| formula | space group | method | remark | result |
|---|---|---|---|---|
| MnAl3Sn4Ge3 | Cmme, #67 | ML-r2SCAN | - | bulk modulus B 59 GPa |
| crystalline Zr3Mo electrode on HfSiO4 | - | ML-r2SCAN | a learned potential made the glass | unrelaxed work of separation 2.96 J m⁻² |
| LiHfF5 | C2/c, #15 | ML-r2SCAN | without LO-TO splitting | ω_max(Γ) 651 cm^-1 |
| InAs–In0.0625Ga0.9375As0.8125P0.1875 heterointerface on InP(001) | - | ML-HSE06 + spin-orbit coupling | this method failed a lab check | hole barrier from the first layer into the second layer 0.03 eV |
| In0.625Al0.375As/Al0.75Ga0.25As0.6875P0.3125 on Ge(110) | - | ML-HSE06 + spin-orbit coupling | this method failed a lab check | hole barrier from the first layer into the second layer 0.61 eV |
| amorphous S-Ge-Ga (11 at.% Ge and 6 at.% Ga, balance S) | - | ML-r²SCAN+D3 | a learned potential made the glass | estimated bandgap without tail states 2.10 eV |
| amorphous Fe-P-Co (27 at.% P and 5 at.% Co, balance Fe) | - | ML-r2SCAN | a learned potential made the glass | density 7.01 g/cc |
| VCo3Be2 | Pmma, #51 | ML-r2SCAN | - | estimated E_gap 0.00 eV |